Machine-learning estimates, not calculations

| Formula | System | Theory | Result |
|---|---|---|---|
| baddeleyite (ZrO2) | C on the O sublattice paired with substitutional Mo on the Zr site at nearest-neighbour distance | surrogate HSE06 | energy lowering upon pairing, C_O(-1) + Mo_Zr(+1) → C_O–Mo_Zr(0) 2.49 eV |
| 3C-SiC | complex of P at a site normally held by C and Be at a site normally held by Si at nearest-neighbour separation | ML-estimated HSE06 | pair binding energy for a Fermi level at the valence band's top 1.1 eV |